Estimates, from a fitted model

Columns: ML-estimated C_12 [GPa]; ML-estimated Young modulus [gigapascals]; ML-estimated volume per atom V₀ [Å³]; ML-estimated Vickers hardness H_V [GPa]
Cs3Eu2SbSe5, 12 27.6 36.5 1.18
Sr2YbO3F, 45 139 15.49 6.2
Mg0.1Sn0.9 (Fm-3m), 39 42.1 26.4 0.83
Cu0.6956Zn0.0444Fe0.18Mg0.08Al2O4 (Fd-3m), 170 250 9.47 15.3
DyCd12 (Fm-3m), 36 73 21.9 1.51
Mn3Al2(SiC4)3 (Ia-3d), 110 252 10.14 16.0
Xe0.9Sr0.1, 3.6 5.8 57.7 0.415
ZnSb2Te3S, 17 39.3 29.4 0.92